Surrogate-model predictions

With ML-estimated r2SCAN+rVV10, we obtain for I4/mmm TiH2(101) on Pnma IrSi(011) a work of separation of 2.34 J/m².